Machine-learning estimates, not calculations

We ran ML-r2SCAN+rVV10 on cubic ZnS(110) covered by CsBr(110) and found that its ideal work of separation (W_sep) is 0.31 J m⁻².
When Fm-3m Ni(111) on Fm-3m Co2MnAl(111) is calculated with ML-r2SCAN+rVV10, the ideal work of separation (W_sep) is 4.54 J m⁻².
When Fm-3m LaS(100) on P4/nmm AgLaOS(102) is calculated with ML-r2SCAN+rVV10 (remark: this method failed a lab check: work of separation), the ideal work of separation (W_sep) is 1.36 J m⁻².
We ran ML-r2SCAN+rVV10 on HfGeO4(001) covered by Ta4N5(001) (remark: this method failed a lab check: work of separation) and found that its ideal work of separation (W_sep) is 2.16 J m⁻².
We ran ML-r2SCAN+rVV10 on MgF2(100) covered by K2SO4(001) and found that its ideal work of separation (W_sep) is 0.41 J m⁻².
When BaAu2O4(110) covered by SrZrN2(10-14) is calculated with ML-r2SCAN+rVV10, the ideal work of separation (W_sep) is 1.97 J m⁻².
When Pm-3m YPt3(100) on Im-3m Ta(111) is calculated with ML-r2SCAN+rVV10, the ideal work of separation (W_sep) is 5.79 J m⁻².
We ran ML-r2SCAN+rVV10 on the Na(110)/TiO2-terminated BaTiO3(001) (cubic perovskite type) interface (remark: this method failed a lab check: a work of adhesion's change between two substrates) and found that its separation work is 1.54 J m⁻².
When LaCuO3(10-14) covered by Cu2SnTe3(010) is calculated with ML-r2SCAN+rVV10, the ideal work of separation (W_sep) is 0.77 J m⁻².
We ran ML-r2SCAN+rVV10 on MnTiO3(10-14) covered by AgInTe2(110) and found that its ideal work of separation (W_sep) is 0.53 J m⁻².
We ran ML-r2SCAN+rVV10 on Nb3B4(101) covered by MoP2(010) and found that its ideal work of separation (W_sep) is 3.24 J m⁻².
We ran ML-r2SCAN+rVV10 on Fm-3m Pd(100) on I-4 Ni3P(101) and found that its ideal work of separation (W_sep) is 3.62 J m⁻².
When GaSb(110) covered by RuAl(100) is calculated with ML-r2SCAN+rVV10 (remark: this method failed a lab check: work of separation), the ideal work of separation (W_sep) is 3.7 J m⁻².
When Li2O(111) covered by Ca3Ti2O7(110) is calculated with ML-r2SCAN+rVV10, the ideal work of separation (W_sep) is 0.82 J m⁻².
We ran ML-r2SCAN+rVV10 on Ti2AlC(0001) covered by ScB12(100) and found that its ideal work of separation (W_sep) is 5.09 J m⁻².
We ran ML-r2SCAN+rVV10 on CaTe(100) covered by TmNiSb(100) and found that its ideal work of separation (W_sep) is 1.45 J m⁻².
We ran ML-r2SCAN+rVV10 on I-4 ZnIn2Se4(001) on Pnma CaSnO3(010) and found that its ideal work of separation (W_sep) is 1.21 J m⁻².
When RbHoS2(10-11) covered by HfH2(112) is calculated with ML-r2SCAN+rVV10 (remark: this method failed a lab check: work of separation), the ideal work of separation (W_sep) is 1.1 J m⁻².
We ran ML-r2SCAN+rVV10 on Ba2NF(0001) covered by LaPd3(100) (remark: this method failed a lab check: work of separation) and found that its ideal work of separation (W_sep) is 1.07 J m⁻².
When Pm-3m NbIr3(110) on I4/m Zr5Te4(100) is calculated with ML-r2SCAN+rVV10, the ideal work of separation (W_sep) is 3.54 J m⁻².
We ran ML-r2SCAN+rVV10 on NdCd(111) covered by Ag(100) and found that its ideal work of separation (W_sep) is 2.03 J m⁻².
We ran ML-r2SCAN+rVV10 on Cu2ZnSiS4(010) covered by Sb2Te2Se(0001) and found that its ideal work of separation (W_sep) is 0.3 J m⁻².
When Bi2Al4O9(010) covered by LaGaO3(100) is calculated with ML-r2SCAN+rVV10, the ideal work of separation (W_sep) is 0.63 J m⁻².
We ran ML-r2SCAN+rVV10 on SiC2N4(110) covered by NdPt2(110) (remark: this method failed a lab check: work of separation) and found that its ideal work of separation (W_sep) is 1.02 J m⁻².
When Pm-3m VTc(111) on Pnnm NiSb2(010) is calculated with ML-r2SCAN+rVV10, the ideal work of separation (W_sep) is 3.29 J m⁻².
We ran ML-r2SCAN+rVV10 on TaN(10-10) (P-6m2) covered by ZrGe(001) and found that its ideal work of separation (W_sep) is 1.74 J m⁻².
We ran ML-r2SCAN+rVV10 on Sr(10-10) covered by Ni3Si(111) and found that its ideal work of separation (W_sep) is 2.28 J m⁻².
We ran ML-r2SCAN+rVV10 on I4/mcm Zr2Ni(211) on P-3m1 MgI2(01-11) (remark: this method failed a lab check: work of separation) and found that its ideal work of separation (W_sep) is 1.03 J m⁻².
When I4/mmm ZrAl3(001) on R3m KBrO3(11-20) is calculated with ML-r2SCAN+rVV10 (remark: this method failed a lab check: work of separation), the ideal work of separation (W_sep) is 5.92 J m⁻².
We ran ML-r2SCAN+rVV10 on CuNbO3(110) covered by ScAuSn(100) and found that its ideal work of separation (W_sep) is 1.51 J m⁻².
When AuSn(10-10) covered by Bi3Se4(0001) is calculated with ML-r2SCAN+rVV10, the ideal work of separation (W_sep) is 0.48 J m⁻².
We ran ML-r2SCAN+rVV10 on NdSe2(100) covered by AlB2-type YSi2(10-10) (remark: this method failed a lab check: work of separation) and found that its ideal work of separation (W_sep) is 0.63 J m⁻².